Surrogate-model predictions

Hf₂Te(001) (C2/m)/Na₂Te(110) (Fm-3m) stack by ML-estimated r2SCAN+rVV10 (remark: this method failed a lab check: work of separation) → work of interfacial separation 0.5 J/m^2
Sn(110) (I4₁/amd)/Mo₂N(001) (I4₁/amd) stack by ML-estimated r2SCAN+rVV10 → work of interfacial separation 2.3 J/m^2
ScPt(110) (Pm-3m)/BaS(100) (Fm-3m) stack by ML-estimated r2SCAN+rVV10 (remark: this method failed a lab check: work of separation) → work of interfacial separation 0.8 J/m^2
SrPd₂(100) (Fd-3m)/V(110) (Im-3m) stack by ML-estimated r2SCAN+rVV10 → work of interfacial separation 3.2 J/m^2
I4/mmm TiAl3(112) on Pm-3n Nb3Te(110) by ML-estimated r2SCAN+rVV10 → work of interfacial separation 4.2 J/m^2
CrB₄(100) (Pnnm)/Ni₂Si(101) (Pnma) stack by ML-estimated r2SCAN+rVV10 → work of interfacial separation 4.5 J/m^2
Sr(0001) (P6₃/mmc)/MoN(10-11) (P6₃mc) stack by ML-estimated r2SCAN+rVV10 → work of interfacial separation 2.3 J/m^2
I4/mmm VNi3(001) on P6222 NbSi2(0001) by ML-estimated r2SCAN+rVV10 → work of interfacial separation 4.9 J/m^2
Fm-3m VH2(110) on Im-3m W(100) by ML-estimated r2SCAN+rVV10 → work of interfacial separation 4.4 J/m^2
Pt(111) (Fm-3m)/Bi₂O₂Te(112) (I4/mmm) stack by ML-estimated r2SCAN+rVV10 (remark: this method failed a lab check: work of separation) → work of interfacial separation 1.7 J/m^2
Bi₂O₂Se(103) (I4/mmm)/NaScO₂(0001) (R-3m) stack by ML-estimated r2SCAN+rVV10 → work of interfacial separation 0.5 J/m^2
P63/mmc CuS(0001) on I4/mmm NbGa3(101) by ML-estimated r2SCAN+rVV10 → work of interfacial separation 1.8 J/m^2